Task: estimate the ML-DFT (r2SCAN) result for Al3 Rh7 Y2 (P2/m).
Answer: θD 386 K

Q: What does ML-r2SCAN+U shifted to the HSE06 gap give for CoAl3O4F4 (Pmm2)?
A: The index of refraction at 589 nm is 1.74.

Q: What does ML-DFT (r2SCAN) give for Cu3 Fe2 Ni4 (C2/m)?
A: The imaginary part of the dielectric function at 633 nm is 24.2.

Task: estimate the ML-r2SCAN and HSE06 result for Dy2 Ge6 O21 Sm4 (P4₁2₁2).
Answer: maximum longitudinal piezoelectric strain coefficient 0.2 pC/N

Q: What does ML-r2SCANh give for Mg7Cr2B3SeN9 (P21/c)?
A: The energy change from FM to the most stable non-FM ordering is -19 meV per magnetic atom.

Task: estimate the ML-r2SCAN with HSE06 band edges result for a Ni dopant on a Ga site in Ga1 In1 P2 (I-42d) (in the growth that favours it most) (remark: further charges may be stable).
Answer: E_f(q = +1, EF = E_VBM) 1.83 eV

Task: estimate the ML-r2SCAN+U shifted to the HSE06 gap result for Gd2NiO4 (P42/ncm).
Answer: n(E ⊥ c) at 589 nm 2.15

Task: estimate the ML-DFT (r2SCAN) result for Mg3 Pt7 Rh11 Ti7 Zr1 (Pmm2).
Answer: magnetization M 0.000 μB per atom

Q: What does ML-r2SCAN+rVV10 give for C₁₀H₁₀F₂S₂ (P-1)?
A: The estimated volumetric deformation potential of the energy gap is 1.10 eV.

Task: estimate the ML-r2SCAN+SOC result for K2BaHfTiSe6 (P63cm).
Answer: k-linear spin-splitting coefficient of the valence band 0.0672 eV Å

Q: What does ML-DFT (r2SCAN) give for Al1 B1 Cu1 O4 (Ccc2)?
A: The highest piezoelectric d constant for shear deformation is 5.1 pC/N.

Task: estimate the ML-r2SCANh, of the electrons alone, at long wavelengths result for Cd1 Mg1 S2 (P-4m2).
Answer: birefringence δ 0.014